A fitted model's guesses for known or invented materials (not simulated directly).

Calculations on Ra4Sm4ScTi4Ga3O24 in R3 with ML-r2SCANh yield an ε∞ of 4.64. Calculations on As2WO4(TeO3)2 in C2/c with ML-HSE06 yield an ε∞ of 4.00. Calculations on KNa2Ni2O4 in P21/c with ML-r2SCAN+U yield a hole effective mass mp* of 6.6 m₀. With ML-r2SCAN, we obtain for Y6PuS12 in R-3 a ΔEf of -2.15 eV per atom. Calculations on a-Ge4As28S68 with ML-r2SCAN+rVV10 (remark: a learned potential made the glass) yield a Young modulus of 13.0 GPa. With ML-r2SCAN+rVV10, we obtain for amorphous Ta68B32 oxide (remark: a learned potential made the glass) a Young modulus of 78 GPa. Calculations on the ZnTe0.4375S0.5625/InAs interface on InP(001) with ML-HSE06 with spin–orbit coupling (remark: this method failed a lab check) yield a ΔEv (ZnS0.5625Te0.4375 relative to InAs) of -0.53 eV. Calculations on a ML MoSe2 channel with an amorphous Hf0.8Tm0.2O1.9 dielectric with ML-r2SCAN with hybrid band edges (remark: a learned potential made the glass; this method failed a lab check; 4f levels left out) yield a ΔEc (Hf0.8Tm0.2O1.9 relative to MoSe2) of 2.13 eV. Calculations on Ba5SrTe2O12 in I41/a with ML-r2SCAN yield a Tr(κL)/3 of the isotopically pure material at room temperature (BTE, r2SCAN functional) of 0.86 W/mK. With ML-r2SCAN, we obtain for a Ba3Zr electrode on amorphous ZrO2, with 2 O/nm² at the interface (remark: a learned potential made the glass) a work of adhesion Wad for rigid separation of 3.34 J/m². Calculations on ZrTiFe3Br7Cl6 in R3m with ML-r2SCAN+U+rVV10 yield a hole effective mass mp* of 16.8 m₀. Calculations on CrLi2SiTe3S in P1 with ML-r2SCAN and r2SCAN+rVV10 yield a static dielectric constant κ of 10.7. With ML-r2SCAN, we obtain for La2NSeF in I-4m2 (at 300 K) a phonon thermal conductivity of the isotopically pure crystal of 4.3 W/mK. Calculations on amorphous Fe52Al9B39 alloy with ML-r2SCAN (remark: a learned potential made the glass) yield a mass density ρm of 6.33 g/cm³. With ML-r2SCAN, we obtain for a neutral molybdenum-site vacancy in TiMoB4 in P2/m (Mo-rich) a defect formation energy of 1.91 eV. With ML-r2SCAN+U, we obtain for the CaCoSi4O10(110) surface in Ccce (from the bulk band edges) a valence band maximum below the vacuum level of 6.39 eV. Calculations on a-As16Sb10Te74 with ML-r2SCAN+D3 (remark: a learned potential made the glass) yield an estimated gap without tail states of 0.88 eV. With ML-PBEsol, we obtain for Ge8Ni in I4/mmm a ΔEf of 0.06 eV per atom. Calculations on SrSnSb2 in C2 with ML-r2SCAN+rVV10 yield an estimated E_gap of 0.07 eV. With ML-HSE06, we obtain for amorphous Ga57La22Mg21 oxide (remark: a learned potential made the glass) an estimated band gap Eg including band-tail states of 4.56 eV. Calculations on AsVSe2 in P-6m2 with ML-r2SCAN+rVV10 yield a ΔEf of -0.52 eV per atom. With ML-HSE06, we obtain for a hydrogen interstitial defect in ZnSb2O6 in P42/mnm (remark: further charges may be stable) a (+/0) donor level above the valence band of 2.76 eV. Calculations on Cu(111) on SiO2(001) (α-cristobalite structure) with ML-r2SCAN+rVV10 (remark: this method failed a lab check) yield a W_sep of 1.62 J/m². With ML-r2SCAN+rVV10, we obtain for BaRa3Sn4Cl18F6 in C2/m a hole effective mass mp* of 3.8 m₀.